compound & space group & theory & remark & result \\
\hline
Ba2NiPaO6 & P-62m & ML-r²SCAN+U & - & formation energy -2.9 eV per atom \\
interface of MgSe with In$_{0.375}$Al$_{0.625}$As$_{0.75}$P$_{0.25}$ grown on In$_{0.5625}$Al$_{0.4375}$As(001) & - & ML-HSE06 + spin-orbit coupling & this method failed a lab check & hole barrier from the first layer into the second -1.6 eV \\
amorphous HfSiO$_4$ with a crystalline Pt$_3$Ti metal gate & - & ML-DFT (r2SCAN) & a learned potential made the glass; this method failed a lab check & effective work function 4.9 eV \\
Ca$_3$P$_2$Y & P6$_3$/mmc & ML-DFT (r2SCAN) & - & plasma frequency 1.9 eV \\